Neural-network predictions (not first-principles results):

compound	theory	remark	dielectric constant κ (static)
non-crystalline silicon yttrium lanthanum oxide (Y/(Si+Y+La) = 0.14, La/(Si+Y+La) = 0.12)	ML-r2SCAN meta-GGA	a learned potential made the glass	7.6
non-crystalline aluminum hafnium lanthanum oxide (Hf/(Al+Hf+La) = 0.27, La/(Al+Hf+La) = 0.25)	ML-r2SCAN meta-GGA	a learned potential made the glass	15.7
non-crystalline BLaON (30.9 at.% B, 14.5 at.% La, 27.3 at.% O and 27.3 at.% N)	ML-r2SCAN meta-GGA	a learned potential made the glass	13.3
non-crystalline ScAlON (45.7 at.% Sc, 1.9 at.% Al, 14.7 at.% O and 37.8 at.% N)	ML-r2SCAN meta-GGA	a learned potential made the glass	23.5
non-crystalline barium boron silicon oxide (B/(Ba+B+Si) = 0.37, Si/(Ba+B+Si) = 0.19)	ML-r2SCAN meta-GGA	a learned potential made the glass	9.9
non-crystalline silicon phosphorus boron titanium oxide (P/(Si+P+B+Ti) = 0.29, B/(Si+P+B+Ti) = 0.28, Ti/(Si+P+B+Ti) = 0.08)	ML-r2SCAN meta-GGA	a learned potential made the glass	4.74
amorphous Fe81Au19 oxynitride with 50% N	ML-r2SCAN meta-GGA	a learned potential made the glass	18.2
non-crystalline NbCaON (26.8 at.% Nb, 6.3 at.% Ca, 54.2 at.% O and 12.7 at.% N)	ML-r2SCAN meta-GGA	a learned potential made the glass	24.9
amorphous Ti67Si33 oxide	ML-r2SCAN meta-GGA	a learned potential made the glass	14.4
non-crystalline SiC (atomic ratio Si:C = 95:5, 1.958 g/cm3)	ML-r2SCAN meta-GGA	a learned potential made the glass	14.9
non-crystalline barium indium gallium oxide (In/(Ba+In+Ga) = 0.44, Ga/(Ba+In+Ga) = 0.09)	ML-r2SCAN meta-GGA	a learned potential made the glass	14.9
non-crystalline Si:H (38 at.% H, 2.170 g/cm3)	ML-r2SCAN meta-GGA	a learned potential made the glass	12.8
non-crystalline YLaBON (28.9 at.% Y, 7.8 at.% La, 6.5 at.% B, 41.6 at.% O and 15.4 at.% N)	ML-r2SCAN meta-GGA	a learned potential made the glass	20.3
amorphous Si92C8 at 2.293 g/cm³	ML-r2SCAN meta-GGA	a learned potential made the glass	17.2
non-crystalline indium tin tungsten gallium oxide (Sn/(In+Sn+W+Ga) = 0.25, W/(In+Sn+W+Ga) = 0.16, Ga/(In+Sn+W+Ga) = 0.09)	ML-r2SCAN meta-GGA	a learned potential made the glass	15.5
amorphous Si70Hf30 oxynitride with 52% N	ML-r2SCAN meta-GGA	a learned potential made the glass	10.5
non-crystalline aluminum tin magnesium gallium oxide (Sn/(Al+Sn+Mg+Ga) = 0.26, Mg/(Al+Sn+Mg+Ga) = 0.21, Ga/(Al+Sn+Mg+Ga) = 0.15)	ML-r2SCAN meta-GGA	a learned potential made the glass	11.1
non-crystalline TaAlON (23.3 at.% Ta, 11 at.% Al, 47.3 at.% O and 18.4 at.% N)	ML-r2SCAN meta-GGA	a learned potential made the glass	18.0
non-crystalline hafnium barium strontium oxide (Ba/(Hf+Ba+Sr) = 0.29, Sr/(Hf+Ba+Sr) = 0.27)	ML-r2SCAN meta-GGA	a learned potential made the glass	15.1
non-crystalline zirconium bismuth niobium oxide (Bi/(Zr+Bi+Nb) = 0.4, Nb/(Zr+Bi+Nb) = 0.06)	ML-r2SCAN meta-GGA	a learned potential made the glass	25.6
non-crystalline aluminum tin indium oxide (Sn/(Al+Sn+In) = 0.24, In/(Al+Sn+In) = 0.14)	ML-r2SCAN meta-GGA	a learned potential made the glass	11.3
non-crystalline barium silicon boron oxide (Si/(Ba+Si+B) = 0.28, B/(Ba+Si+B) = 0.13)	ML-r2SCAN meta-GGA	a learned potential made the glass	12.2
amorphous Mo67Sr12Ge13Mg8 oxide	ML-r2SCAN meta-GGA	a learned potential made the glass	11.1
amorphous Y38Sc34La18Zr10 oxide	ML-r2SCAN meta-GGA	a learned potential made the glass	21.3
amorphous Te56Ge38B6 oxide	ML-r2SCAN meta-GGA	a learned potential made the glass	13.8
non-crystalline titanium silicon tantalum oxide (Si/(Ti+Si+Ta) = 0.23, Ta/(Ti+Si+Ta) = 0.2)	ML-r2SCAN meta-GGA	a learned potential made the glass	16.8
amorphous Zr78C5N11Ta6 at 2.233 g/cm³	ML-r2SCAN meta-GGA	a learned potential made the glass	17.4
amorphous Sb82W11Ge4Ba3 oxide	ML-r2SCAN meta-GGA	a learned potential made the glass	15.7
non-crystalline tin silicon zinc oxide (Si/(Sn+Si+Zn) = 0.23, Zn/(Sn+Si+Zn) = 0.11)	ML-r2SCAN meta-GGA	a learned potential made the glass	11.9
amorphous Zn91Na9 oxide	ML-r2SCAN meta-GGA	a learned potential made the glass	11.6
amorphous Ge22Se61S17	ML-r2SCAN meta-GGA	a learned potential made the glass	7.04
amorphous Hf74Ba13Si9Al4 oxide	ML-r2SCAN meta-GGA	a learned potential made the glass	15.7